These calculated values have been blurred a little, so none is exact

## 4H-SiC, oxygen substitutional on carbon complexed with a titanium substitutional on silicon
approximate HSE06 hybrid DFT results
binding energy (positive if they attract) (O_C(+1) + Ti_Si(0) → O_C–Ti_Si(+1)): 1.16 eV

## HfO2 in #29, strontium substitutional on hafnium complexed with a tantalum substitutional on hafnium
approximate HSE06 hybrid DFT results
binding energy (positive if they attract) (Sr_Hf(-2) + Ta_Hf(0) → Sr_Hf–Ta_Hf(-2)): 0.26 eV